Surrogate-model predictions

According to ML-estimated r2SCAN+rVV10, Pm-3m VRh3 (100) on I-42d CuAlTe2 (103) (remark: this method failed a lab check: work of separation) has an interfacial work of separation of 2.8 J m-2.
According to ML-estimated r2SCAN+rVV10, P63/mmc Ru (10-11) on Fm-3m Ir2P (110) has an interfacial work of separation of 4.8 J m-2.
At the ML-estimated r2SCAN+rVV10 level, Pa-3 CuS2 (110) on Pnma NdScO3 (100) (remark: this method failed a lab check: work of separation) shows an interfacial work of separation of 1.3 J m-2.
At the ML-estimated r2SCAN+rVV10 level, the Mg (0001)–Ni2Si (100) interface (remark: this method has passed no lab check, and failed one on pairs that react) shows an interfacial work of separation of 2.5 J m-2.
According to ML-estimated r2SCAN+rVV10, Pm-3m ZrRh3(111) on I4/mcm Ni2B(110) has an interfacial work of separation of 4.3 J m-2.
At the ML-estimated r2SCAN+rVV10 level, Pm-3m ThTe (111) on P4/mmm MnPt (110) shows an interfacial work of separation of 2.8 J m-2.
At the ML-estimated r2SCAN+rVV10 level, Pm-3m TmTl (110) on P6/mmm CoSn (20-21) shows an interfacial work of separation of 2.2 J m-2.
At the ML-estimated r2SCAN+rVV10 level, Fm-3m Pt(100) on Pm-3m PrB6(111) shows an interfacial work of separation of 3.4 J m-2.